Neural-network predictions for known or invented materials

formula & space group & theory & electron effective mass m_e* along the c direction [m0] \\
\hline
BTe & R3m & ML-r2SCAN+rVV10 & 0.68 \\
KYHP3O10 & P-1 & ML-r2SCAN meta-GGA & 0.55 \\
C₁₄H₁₅BrClIr₃O₃ & P-1 & ML-r2SCAN+rVV10 & 3.9 \\
CeNpSe₄ & I4₁/amd & ML-r2SCAN meta-GGA & 15.8 \\
apatite-type barium chlorophosphate & - & ML-r2SCAN meta-GGA & 0.56 \\
KEuP₄O₁₂ & P2₁ & ML-r2SCAN meta-GGA & 19.1 \\
Sr₃SiO₅ (tristrontium silicate) & I4/mcm & ML-r2SCAN meta-GGA & 0.41 \\
LiBaAuF₆ & P312 & ML-r2SCAN meta-GGA & 12.7 \\
Na6OsO6 & R-3 & ML-r2SCAN meta-GGA & 10.4 \\
LiH₂C₅O₄ & P-1 & ML-r2SCAN meta-GGA & 4.2 \\
Ba₃IrSO₉ & I-42d & ML-r2SCAN meta-GGA & 10.9 \\
Fe₂GdCl₈ & Cm & ML-r2SCAN+U+rVV10 & 14.4 \\
K₄ZnP₂ & R-3m & ML-r2SCAN+rVV10 & 0.30 \\
LiCrSe₂ & P6₃/mmc & ML-r2SCAN meta-GGA & 1.09 \\
NH4In4Br5 & I41/amd & ML-r2SCAN+rVV10 & 0.51 \\
Zn₂Mo₂PdPt₂Se₂O₁₈ & P-1 & ML-r2SCAN meta-GGA & 6.3 \\